ML estimates for known or invented materials

Calculations on In0.6875Ga0.3125As/In0.5625Al0.4375As0.4375P0.5625 on GaAs(001) with ML-HSE06 with spin–orbit coupling (remark: this method failed a lab check) yield an Ev(In0.6875Ga0.3125As) - Ev(In0.5625Al0.4375As0.4375P0.5625) of 0.61 eV. With ML-HSE06 on a learned potential's paths, we obtain for As migration by the interstitial mechanism in Na2CuAs (Cmcm) (path: the easiest) a migration energy of 0.55 eV. Calculations on the aluminum copper fluoride AlCuF5 (C2/m) with ML-r²SCAN and HSE06 yield an ε∞ of 2.11. With ML-DFT-HSE06, we obtain for a fluorine atom occupying a sulfur lattice site in AgLaSrSe2S (Cmcm) (remark: further charges may be stable) a (0/-) acceptor level above the valence band of 2.03 eV. Calculations on C on N's site in Sr3WN4 (C2/c) (in the growth that favours it most) with ML-r²SCAN with HSE06 band edges (remark: further charges may be stable) yield an E_form (EF at midgap) of 1.49 eV. Calculations on a scandium atom occupying a silver lattice site in InAgSeS (Cc) with ML-DFT-HSE06 (remark: further charges may be stable) yield a (+/0) donor level above the valence band of 1.22 eV. Calculations on the barium iridium hydride BaIrH5 (Pna21) with ML-DFT-HSE06 yield an ε∞ of 4.35. With ML-r²SCAN+rVV10 with HSE06 band edges, we obtain for I41/amd ScVO4(100) on P4mm PbTiO3(100) an Ev(ScVO4) - Ev(PbTiO3) of -1.62 eV.